Formula, Symmetry, Functional, Bulk modulus [GPa]
ErFe2Pt2B, Cmm2, ML-r²SCAN, 172
Na3Ba(CO3)2Cl, Fd-3, ML-r²SCAN, 45.2
Cu2ZnPd, P1, ML-r²SCAN, 157
ordered Zr1.2Ti0.8AlGa2, I4/mmm, ML-r²SCAN, 120
Ta6Mn5Ir, Immm, ML-r²SCAN, 264
Mn2ZnO6, Cmmm, ML-r²SCAN, 183
Ba7Hf7Te22Se2, P63/m, ML-r2SCAN+rVV10, 36.8
Ca3Tb6CuAuSe13, Pnma, ML-r2SCAN+rVV10, 60
Hf5Mg5Ti5B2Pt3, Pm, ML-r²SCAN, 107
RuRe2, P63/mmc, ML-r2SCAN+rVV10, 367
Fe5V4O15, C2/c, ML-r2SCAN+U, 132
Dy3Rh7B2, P63/mmc, ML-r²SCAN, 182